Rough figures, taken from calculations and perturbed at random

BN in F-43m, H_i interstitial beside a Si_B substitution by approximate HSE06 → energy of the +2/0 transition below the conduction band bottom 3.77 eV
alpha-Al2O3 in R-3c, carbon in place of one aluminum atom next to a C_Al substitution by approximate HSE06 → E_C − ε(+3/+2) 7.14 eV
zinc-blende GaP, nearest-neighbour configuration of one Si atom in place of a host Ga atom and the Si-on-Ga substitution by approximate HSE06 → CBM-referenced depth of ε(+2/+1) 0.55 eV
cubic Y2O3, nearest-neighbor pair of a vacant O site and F at an O site by approximate HSE06 → +1/0 transition level relative to the CBM (downward) 1.02 eV